# Surrogate-model predictions for known or invented materials (not simulated directly)

With ML-r²SCAN+rVV10 with HSE06 band edges, we obtain for the ML ZrSe3/TiSe2 interface (remark: this method failed a lab check) an electron Schottky barrier of 0.81 eV.

Calculations on Pb(111) on Ta3N5(110) (pseudobrookite structure) with ML-r²SCAN+rVV10 (remark: this method failed a lab check) yield a work of separation W_sep of 0.66 J m-2.

With ML-DFT-r2SCAN, we obtain for Hf85H15 glass (density 2.196 g/cm³) (remark: a learned potential made the glass) a total dielectric constant (electronic + ionic) of 16.4.

With ML-r²SCAN+rVV10 with HSE06 band edges, we obtain for tetragonal RbN3(100) on rhombohedral ZnSnO3(11-20) a valence band offset E_v(RbN3) − E_v(ZnSnO3) of 0.86 eV.

Calculations on the (010) facet of orthorhombic InLaSr2Se5 (space group Cmc21) with ML-r²SCAN+rVV10 yield a surface energy per unit area of 0.57 J m-2.

With ML-DFT-HSE06, we obtain for BaLaCuS3 (space group Pnma) an estimated band gap of 2.03 eV.

With ML-r²SCAN with HSE06 band edges, we obtain for the point defect La_Ba in tetragonal Ag2SrBaTe2F2 (space group P4mm) (growth conditions most conducive to defect formation) (remark: further charges may be stable) a defect formation enthalpy with the Fermi energy at midgap of 0.69 eV.

With ML-r²SCAN+rVV10, we obtain for the point defect Vac_Br (q = 0) in triclinic AgIBr5 (space group P-1) (in the bromine-rich limit) a formation energy of 0.68 eV.

Calculations on Sb2(TeO3)2(TeO4) (space group C2/c) with ML-GW (G0W0 from r²SCAN) yield an estimated band gap of 5.28 eV.

Calculations on the point defect Li_Cd in tetragonal AlCd2AgTe4 (space group I-42m) with ML-r²SCAN+rVV10 with HSE06 band edges (remark: further charges may be stable) yield a transition level ε(1−/0) measured from the VBM of 0.06 eV.

Calculations on hexagonal Ca9Sr2Cs2Br24 (space group P63/mmc) with ML-r²SCAN+rVV10 yield a CBM effective mass of 0.60 m_0.

Calculations on the Os(0001)/bismite-type Bi2O3(−101) interface with ML-r²SCAN+rVV10 (remark: this method failed a lab check) yield a work of separation W_sep of 1.33 J m-2.

With ML-DFT-r2SCAN, we obtain for amorphous La52Si33Ti15 oxide (remark: a learned potential made the glass) a total dielectric constant (electronic + ionic) of 17.2.

With ML-DFT-HSE06, we obtain for the (101) facet of monoclinic Sc2Ba9Se12 (space group C2/m) (from the bulk band edges) an ionization potential of 4.75 eV.

With ML-r²SCAN+rVV10 with HSE06 band edges, we obtain for orthorhombic Ag2O3(110) on orthorhombic P(010) a valence band offset E_v(Ag2O3) − E_v(P) of -1.43 eV.

With ML-r²SCAN+rVV10, we obtain for monoclinic Nb2Se3(10-1) covered by cubic SrTiO3(110) (remark: this method failed a lab check) a work of separation W_sep of 0.60 J m-2.

Calculations on tetragonal ZrBa6O8 (space group I4/mmm) with ML-r²SCAN0 yield an electronic contribution to the dielectric constant of 3.43.

With ML-DFT-r2SCAN, we obtain for the (11-1) facet of monoclinic Bi3B (space group C2/m) a vacuum work function of 4.03 eV.

Calculations on crystalline TiYC2 on amorphous HfO2 with 7 O/nm² between them with ML-DFT-r2SCAN (remark: a learned potential made the glass) yield a work of separation with slabs frozen at the interface geometry of 3.10 J m-2.

With ML-r²SCAN+U, we obtain for monoclinic SnHfCo2O6 (space group P21/c) a CBM effective mass of 0.61 m_0.

Calculations on Pnma GdScO3(001) on I-42d CuGaSe2(110) with ML-r²SCAN+rVV10 with HSE06 band edges (remark: 4f levels left out) yield a valence band offset E_v(GdScO3) − E_v(CuGaSe2) of -2.17 eV.

With ML-r²SCAN+rVV10, we obtain for the (121) facet of orthorhombic La3Y9Si2Ir6 (space group Immm) a surface energy per unit area of 1.27 J m-2.

With ML-r²SCAN+rVV10 with HSE06 band edges, we obtain for trigonal BaMg2P2(0001) on hexagonal ZnO(10-10) a valence band offset E_v(BaMg2P2) − E_v(ZnO) of 1.73 eV.

With ML-DFT-r2SCAN, we obtain for 53.3SiO2·35.6MgO·8.3Al2O3·2.8Y2O3 glass (remark: a learned potential made the glass) an estimated E_g including tail states of 4.38 eV.

Calculations on rhombohedral In2AgCsCl8 (space group R-3) with ML-r²SCAN+rVV10 yield a CBM effective mass of 0.51 m_0.

Calculations on the (001) facet of triclinic Ru13Al2 (space group P-1) with ML-BEEF-vdW, on RPBE's structures yield a ΔE_CO* (BEEF-vdW) of -1.47 eV.

With ML-r²SCAN+rVV10, we obtain for the (013) facet of orthorhombic PbRhBa (space group Pnma) a vacuum work function of 2.92 eV.

With ML-r²SCAN on a learned potential's paths, we obtain for O vacancy (Vac_O) diffusion in orthorhombic Zn20Ca2Sr3O25 (space group Cmm2) (ion charge: -2, path: the easiest) an E_m of 1.07 eV.

Calculations on the point defect Vac_S in monoclinic Zr2SeS6 (space group C2/m) with ML-DFT-HSE06 (remark: further charges may be stable) yield a transition level ε(1−/0) measured from the VBM of 1.36 eV.

With ML-QSGW, we obtain for orthorhombic PaCsBO4 (space group P212121) an estimated band gap of 4.08 eV.

With ML-DFT-r2SCAN, we obtain for Si0.64Mg0.24Ti0.12O1.051N0.472 glass (remark: a learned potential made the glass) a formation energy per atom (ΔE_f) of -2.31 eV per atom.

Calculations on rhombohedral ScBiSe3 (space group R3m) with ML-r²SCAN and r²SCAN+rVV10 yield a static dielectric constant ε_0 of 29.7.